Surrogate-model predictions for materials that may not exist (not calculations):

With ML-r²SCAN+rVV10, we obtain for Rb$_{2}$GaBO$_{4}$ (I$\bar{4}$) a predicted bandgap of 4.4 eV.
Calculations on PdZrF$_{8}$ (P4/mmm) with ML-r²SCAN+rVV10 yield a predicted bandgap of 1.0 eV.